Approximate values: calculated results with some random noise added.

This section concerns Al0.25Ga0.75N/In0.375Al0.625N on ZnO(0001), whose conduction band offset E_c(In0.375Al0.625N) − E_c(Al0.25Ga0.75N) in approximate HSE06 with spin–orbit coupling is -0.59 eV.
Using approximate PBE0, we find that the complex binding energy (Zr_Al^{•} + N_i^{×} → (Zr_Al-N_i)^{•}, isolated defects minus complex) for Zr on Al's site next to interstitial N in wurtzite AlN (P63mc) is 1.12 eV.
For a system consisting of a Ga-on-As antisite defect adjacent to a Ga-on-As antisite defect (Ga_As–Ga_As) in GaAs, the approximate HSE06 complex binding energy (neutral defects, isolated defects minus complex) is 0.74 eV.
The approximate HSE06 result for the complex binding energy (neutral defects, isolated defects minus complex) of substitutional Ca on the Ga site adjacent to substitutional Cl on the O site (Ca_Ga–Cl_O) in beta-Ga2O3 is 4.08 eV.
Next is 1L-Mg(OH)2/1L-SnS (remark: this method failed a lab check: barrier for holes), where approximate r²SCAN+rVV10 with HSE06 band edges puts the valence band offset E_v(SnS) − E_v(Mg(OH)2) at about 0.58 eV.
Next is F on O's site next to F on O's site in cubic Y2O3 (Ia-3), where approximate HSE06 puts the complex binding energy (E_F at midgap, isolated defects minus complex) at -0.15 eV.
Applied to TiPt3 on a N-terminated diamond(001) substrate (remark: this method failed its lab check), approximate r²SCAN with HSE06 band edges gives the Schottky barrier height for electrons as about 3.4 eV.
The predicted interface segregation energy with respect to a bulk-like site in GaN for the Mn-on-Al or Mn-on-Ga substitutional defect at the interface of Al0.25Ga0.75N on (0001) GaN (2.85×10¹⁴ per cm²), using approximate r²SCAN, is 0.00 eV.
Entry for In0.25Al0.75P/In0.3125Al0.1875Ga0.5P on AlP(001): approximate HSE06 with spin–orbit coupling conduction band offset E_c(In0.3125Al0.1875Ga0.5P) − E_c(In0.25Al0.75P) = about 0.3 eV.
When the C-doped Ru (10-14) GB (model 2, dopant at interstitial site 2, vacancy at the open lattice site) is treated with approximate r²SCAN, the grain boundary segregation energy per defect is about -1.0 eV.
System: substitutional Cl on the O site adjacent to substitutional Nb on the Zr site (Cl_O–Nb_Zr) in monoclinic ZrO2 (#14); functional: approximate r²SCAN; complex binding energy (Cl_O′ + Nb_Zr′ → (Cl_O-Nb_Zr)′′, isolated defects minus complex): 0.65 eV.
Approximate HSE06 with spin–orbit coupling conduction band offset E_c(AlN) − E_c(Al0.5Ga0.5N) for the Al0.5Ga0.5N–AlN heterointerface grown on AlN(0001): 0.66 eV.
